Estimated by a model fitted to DFT

At the surrogate r2SCAN+rVV10 level, the interface between Ga(010) and Mo-terminated Mo3Si(110) (remark: this method has passed no lab check, and failed one on pairs that react) shows a W_sep of 4.3 J/m².

According to surrogate r2SCAN+rVV10, SrGa4(103)/AuZn(110) has a W_sep of 1.73 J/m².

At the surrogate r2SCAN+rVV10 level, Fm-3m ScN(100) on P42/mnm SnO2(100) shows a W_sep of 1.56 J/m².

According to surrogate r2SCAN+rVV10, P4/mbm Hf3Ge2(110) on I4/mcm Nb5Ge3(110) has a W_sep of 4.01 J/m².

According to surrogate r2SCAN+rVV10, hexagonal GaN(0001)B/YOF(01-12) has a W_sep of 1.24 J/m².

According to surrogate r2SCAN+rVV10, Pnnm Pd2B(010) on Pm-3m SrTiO3(110) (remark: this method failed a lab check: work of separation) has a W_sep of 1.06 J/m².

At the surrogate r2SCAN+rVV10 level, Ti5Te4(100)/YB2(10-10) shows a W_sep of 1.68 J/m².

According to surrogate r2SCAN+rVV10, Fddd TiSi2(111) on I4/mmm TaNi2(110) has a W_sep of 3.84 J/m².

At the surrogate r2SCAN+rVV10 level, ZrRu(100)/NbGe2(10-10) shows a W_sep of 3.98 J/m².

According to surrogate r2SCAN+rVV10, TbMg(110)/CoSn2(100) has a W_sep of 1.96 J/m².

According to surrogate r2SCAN+rVV10, Au(110)/Ag2BaSnS4(001) (remark: this method failed a lab check: work of separation) has a W_sep of 0.9 J/m².

At the surrogate r2SCAN+rVV10 level, CoSn2(110)/rhombohedral Ga2O3(10-11) (remark: this method failed a lab check: work of separation) shows a W_sep of 1.66 J/m².

At the surrogate r2SCAN+rVV10 level, hexagonal NbN(10-12)/InSb(100) (remark: this method failed a lab check: work of separation) shows a W_sep of 2.41 J/m².

According to surrogate r2SCAN+rVV10, PdCu3(110)/Sb2Te3(0001) (remark: this method failed a lab check: work of separation) has a W_sep of 1.57 J/m².

According to surrogate r2SCAN+rVV10, V(110)/Y5Ge3(0001) has a W_sep of 2.95 J/m².

At the surrogate r2SCAN+rVV10 level, Ta2N(0001)/BaAg2(011) shows a W_sep of 2.19 J/m².